Approximate values: calculated results with some random noise added.

The approximate HSE change in the band offsets of Al0.25Ga0.75N relative to GaN for B in place of Al or Ga at the interface of Al0.25Ga0.75N on GaN(0001) (2.85×10¹⁴ per cm²) is 0.0 eV.
Applied to Cl in Rh at 650 K, approximate r²SCAN gives the segregation energy at the most favorable site as about -1.56 eV.
For a system consisting of a Sr–N defect pair (Sr_Hf–N_O) in m-hafnium oxide, the approximate PBE0 E_bind (> 0 is attractive) for N_O^{+4} + Sr_Hf^{-2} ⇌ (N_O-Sr_Hf)^{+2} is about 2.78 eV.
With the approximate HSE functional, the segregation energy from bulk Ge for interstitial Na at the Ge/Si(111) interface (1.95×10¹⁴/cm²) works out to about -0.1 eV.
The metastable (0/+1) thermodynamic transition level below the conduction band edge obtained with approximate HSE for a vacancy–Sn defect pair (V_O–Sn_Si) in α-quartz silica is about 5.7 eV.
The E_seg per defect that approximate r²SCAN assigns to a Σ5(210) grain boundary in copper with one carbon atom in interstitial position 1, another replacing the host atom at the large-volume site, and the host atom at the small-volume site removed is about -1.31 eV.
The approximate r2SCAN (Ansatz, unrelaxed) result for the bulk-to-site segregation energy of the B-doped a-Ti0.33Si0.67/Si contact (sample 4, dopant on Si site 4 in plane 4, with 4 Si neighbors) is 0.1 eV.
Here the segregation energy from bulk Si for interstitial Na at the Ge/Si(111) interface (1.95×10¹⁴/cm²) is given by approximate HSE as -0.19 eV.
Evaluating the lowest energy found at a separation of 4.78 Å relative to the nearest-neighbor pair (charge state -2) for a vacancy–Si defect pair (V_B–Si_B) in cubic boron arsenide with approximate r²SCAN gives 0.7 eV.
The approximate r²SCAN functional places the change in the band offsets of AlAs relative to GaAs for the AlAs/GaAs(001) heterojunction with an interfacial N_As defect (0.78×10¹⁴/cm²) at about -0.01 eV.
Modelling the SiO2(10-10) (P3221)/Cr2O3(01-12) (R-3c) interface with approximate r2SCAN+rVV10 with HSE06 band edges, one finds that the CBO (film relative to the substrate) is 1.73 eV.
